These calculated values have been blurred a little, so none is exact

approximate HSE06 run on HfO2 in Pca21, Y on the Hf sublattice as a nearest neighbour of Y substituting for Hf (remark: the host may rearrange around Y_Hf–Y_Hf(+1)) finished: thermodynamic charge transition level (+1/0) from the valence band = 0.71 eV
approximate HSE06 run on monoclinic ZrO2, N at an O site beside Ca on the Zr site (remark: the host may rearrange around Ca_Zr–N_O(0)) finished: thermodynamic charge transition level (+1/0) from the valence band = 2.45 eV